Predictions of a model fitted to DFT (not simulated directly)

ML-r2SCAN+rVV10 run on bilayer LiAuI4 (remark: this method failed a lab check) finished: work of separation = 0.247 J/m²